Estimates for ideal, clean interfaces

tetragonal MnPd(001)/tetragonal Nb₅Te₄(110) stack by ML-predicted r2SCAN+rVV10 -> work of separation 1.7 J/m²
hexagonal Hf₂S(101̄0)/cubic PrB₆(111) stack by ML-predicted r2SCAN+rVV10 -> work of separation 1.6 J/m²
Pnnm FeAs2(001) on F-43m BeSe(110) by ML-predicted r2SCAN+rVV10 -> work of separation 0.9 J/m²
cubic TiRu(100)/tetragonal SnO(001) stack by ML-predicted r2SCAN+rVV10 (remark: this method failed a lab check: work of separation) -> work of separation 1.9 J/m²